## amorphous In42As14Se44
ML-r2SCAN+rVV10 results
remark: a learned potential made the glass
mean coordination number (MCN): 3.7

## amorphous As38S27Se35
ML-r2SCAN+rVV10 results
remark: a learned potential made the glass
mean coordination number (MCN): 2.4

## amorphous C60Al27H13 at 2.450 g/cm³
ML-r2SCAN+rVV10 results
remark: a learned potential made the glass; the potential biases the coordination
mean coordination number (MCN): 3.7

## amorphous Co70B24Cr6
ML-DFT-r2SCAN results
remark: a learned potential made the glass
mean coordination number (MCN): 12.1

## amorphous W69Zr23N8
ML-DFT-r2SCAN results
remark: a learned potential made the glass
mean coordination number (MCN): 12.2

## amorphous Ge19In16Te61Se4
ML-r2SCAN+rVV10 results
remark: a learned potential made the glass
mean coordination number (MCN): 3.0

## amorphous Zr66Si21Cu13
ML-DFT-r2SCAN results
remark: a learned potential made the glass
mean coordination number (MCN): 12.0

## amorphous W85Ta15
ML-DFT-r2SCAN results
remark: a learned potential made the glass
mean coordination number (MCN): 12.8

## amorphous Si88Co12 at 2.153 g/cm³
ML-r2SCAN+rVV10 results
remark: a learned potential made the glass; the potential biases the coordination
mean coordination number (MCN): 4.3

## amorphous Ge21Ga10In59S10
ML-r2SCAN+rVV10 results
remark: a learned potential made the glass
mean coordination number (MCN): 5.1

## amorphous B91H9 (2.746 g/cm3)
ML-r2SCAN+rVV10 results
remark: a learned potential made the glass; the potential biases the coordination
mean coordination number (MCN): 6.1

## amorphous Sb40Te24Se36
ML-r2SCAN+rVV10 results
remark: a learned potential made the glass
mean coordination number (MCN): 2.6